Learned estimates of DFT results for known or invented materials.

| crystal | symmetry | functional | bulk elastic modulus [GPa] |
|---|---|---|---|
| CdV2O6 | C2/c | ML-r2SCAN+U+rVV10 | 53 |
| Nb2WO8 | Cm | ML-r2SCAN+rVV10 | 151 |
| Ca8AgZn2 | C2/m | ML-r2SCAN | 24.0 |
| Li8Mg4Be3ZnP8 | P-4 | ML-r2SCAN | 63 |